At the ML-r2SCAN meta-GGA level, BaOsO₅ (space group Imm2) shows an average LTC at 300 K excluding isotope scattering, from r2SCAN Boltzmann transport calculations of 1.32 W/m·K. According to ML-r2SCAN+rVV10, In(SeO₃)F (space group P2₁/c) (calculated at 300 K) has an isotopically pure κph of 3.6 W/m·K. According to ML-r2SCAN+rVV10, Be₂SiSe₄ (space group I4̄) (calculated at 300 K) has an isotopically pure κph of 24.0 W/m·K. At the ML-r2SCAN meta-GGA level, YAgZnF6 (space group P-31c) (at 300 K) shows an isotopically pure κph of 1.25 W/m·K. According to ML-r2SCAN meta-GGA, PdCr₂O₆ (space group Pnnm) (calculated at 300 K) has an isotopically pure κph of 29.9 W/m·K. At the ML-r2SCAN+rVV10 level, BeAlPPo (space group C2/c) (temperature: 300) shows an average LTC at 300 K excluding isotope scattering, from r2SCAN Boltzmann transport calculations of 25.5 W/m·K. According to ML-r2SCAN+U, FeInSeO6 (space group P42nm) (at 300 K) has an isotopically pure κph of 10.9 W/m·K. At the ML-r2SCAN meta-GGA level, YNdO₃ (space group R3̄) (calculated at 300 K) shows an isotopically pure κph of 8.3 W/m·K. At the ML-r2SCAN+rVV10 level, ordered CaGeAs₁.₅P₀.₅ (space group C2) shows an average LTC at 300 K excluding isotope scattering, from r2SCAN Boltzmann transport calculations of 1.02 W/m·K. According to ML-r2SCAN meta-GGA, BaLaSb₂Se₆ (space group P2₁/c) (temperature: 300) has an average LTC at 300 K excluding isotope scattering, from r2SCAN Boltzmann transport calculations of 0.63 W/m·K. At the ML-r2SCAN meta-GGA level, Cu2HgTiTe4 (space group P-42m) (temperature: 300) shows an average LTC at 300 K excluding isotope scattering, from r2SCAN Boltzmann transport calculations of 1.45 W/m·K. According to ML-r2SCAN meta-GGA, Na₃PaSn₂S₆ (space group C2/m) has an average LTC at 300 K excluding isotope scattering, from r2SCAN Boltzmann transport calculations of 1.29 W/m·K. According to ML-r2SCAN+rVV10, SrCo₂Ge₃Te₅ (space group R3̄) (calculated at 300 K) has an isotopically pure κph of 1.08 W/m·K. According to ML-r2SCAN meta-GGA, Be₂SbN₃ (space group Pm) (temperature: 300) has an average LTC at 300 K excluding isotope scattering, from r2SCAN Boltzmann transport calculations of 38 W/m·K. At the ML-r2SCAN meta-GGA level, Cr₄Ti₃O₁₂ (space group C2/m) (temperature: 300) shows an average LTC at 300 K excluding isotope scattering, from r2SCAN Boltzmann transport calculations of 12.5 W/m·K. At the ML-r2SCAN+rVV10 level, Pb₅La₂S₈ (space group C2/m) (calculated at 300 K) shows an isotopically pure κph of 0.98 W/m·K.